Q: What does ML-r2SCAN+rVV10 give for SnY4Te3 [#139]?
A: The cohesive energy with spin-orbit coupling is 4.86 eV/atom.

Task: estimate the ML-r2SCAN+U result for TiV2AlO6 [R3].
Answer: mean phonon frequency 403 cm-1

Q: What does ML-r2SCAN give for Sn3Ir2PdY3 [#189] (remark: probably metallic, and in good metals electrons carry most of the heat)?
A: The minimum lattice thermal conductivity is 0.662 W/(m K).

Q: What does ML-r2SCAN give for Pt5K2S6 [#14]?
A: The hydrostatic bulk modulus is 44 GPa.

Q: What does ML-r2SCAN with spin–orbit coupling give for Sr4Si4Se8S3 [#6]?
A: The conduction spin splitting is 0.3 meV.

Q: What does ML-r2SCAN+rVV10 and r2SCAN give for VCuTl2Se4 [#5]?
A: The largest longitudinal d is 30.3 pC/N.

Task: estimate the ML-r2SCAN result for CrZr3Rh2 [#166].
Answer: density 8.25 g/cm³

Q: What does ML-r2SCAN+rVV10 shifted to the HSE06 gap give for C20H18F4N2CaO6 [#2]?
A: The Abbe number is 23.2.